Machine-learning estimates, not calculations

ML-predicted HSE06 run on bixbyite In2O3, nearest-neighbor pair of Re replacing an In atom and substitutional N on the O sublattice (remark: shallow levels aren't counted) finished: +3/+2 charge-state transition energy above the VBM = 1.91 eV
surrogate HSE06 run on 2H-WSe2 (space group P63/mmc), Nb on the W sublattice with C occupying one Se site as its nearest neighbour (remark: shallow levels aren't counted) finished: ε(-1/-2) − E_V = 1.09 eV